According to ML-r2SCAN, the (-211) surface of Rb4Li2Ga2HgAs8 (space group P-1) has a VBM depth below vacuum of 3.3 eV.

At the ML-r2SCAN+rVV10 level, Sn4AsSe7 (space group Cm, no. 8) shows a modulus of rigidity of 17 GPa.

At the ML model of a dielectric-dependent hybrid + spin-orbit coupling level, the β-In0.5Ga1.5O3/β-AlIn0.5Ga0.5O3 interface grown on β-Al1.5Ga0.5O3(010) (remark: this method failed a lab check) shows a band offset CBM(β-AlIn0.5Ga0.5O3) − CBM(β-In0.5Ga1.5O3) of 0.6 eV.

According to ML-HSE06, AlTl3Ga2Se3Cl12 (space group P42/mmc, no. 131) has a predicted band gap of 3.0 eV.

At the ML-r2SCAN level, BeSr in contact with a-Al2O3 (remark: a learned potential made the glass; this method failed a lab check) shows a gate electrode EWF of 3.2 eV.

At the ML-r2SCAN level, Ca in Ti at 800 K shows a free energy of grain boundary segregation of -0.3 eV.

At the ML-r2SCAN level, Ga6Fe2SiGe2Ru (space group Pmm2, no. 25) shows a bulk resistivity at room temperature of 80 μΩ cm.

According to ML-r2SCAN, a Bi11Pd8Rh4(001) slab (space group I4/mmm, no. 139) has a work function Φ of 4.0 eV.

According to ML-r2SCAN+rVV10, a TaOI2Cl(110) slab (space group C2/m, no. 12) has a VBM depth below vacuum of 6.4 eV.

At the ML-r2SCAN+rVV10 with HSE06 band edges level, a proustite silver thioarsenite (11-20)/trigonal MgAl2C2(0001) junction shows a band offset VBM(Ag3AsS3) − VBM(MgAl2C2) of -0.3 eV.

According to ML-r2SCAN, the Zn–B antisite pair in Zn3BN3 (space group R3m, no. 160) (charge: 0) has a formation energy of a close antisite pair of 1.9 eV.

According to ML-r2SCAN, amorphous SiO2/HfO2 with an oxide layer of 75% B and 25% Sc (remark: a learned potential made the glass; this method failed a lab check; the HfO2 is largely crystalline) has a Vth change of -0.19 V.

According to ML-DD-RSH-CAM, O_{i} in hexagonal monocalcium aluminate (remark: further charges may be stable) has an acceptor ionization energy (0/-) of 4.5 eV.

According to ML-r2SCAN, a NbRh3Si2(011) slab (space group Imma, no. 74) has a surface energy σ of 2.2 J m⁻².

At the ML-r2SCAN+rVV10 level, a trigonal titanium ditelluride (0001)/orthorhombic AlInN2(100) [wurtzite (11-20)] junction (remark: this method failed a lab check) shows a W_sep of 0.5 J m⁻².

At the ML-r2SCAN level, Zr3NiFe2Al3 (space group P-62m, no. 189) shows a modulus of rigidity of 65 GPa.